{"formula": "RhAgO₃", "sg": "Fd-3m, #227", "xc": "ML-r²SCAN", "imaginary part of the dielectric constant at a wavelength of 633 nm": 3.7}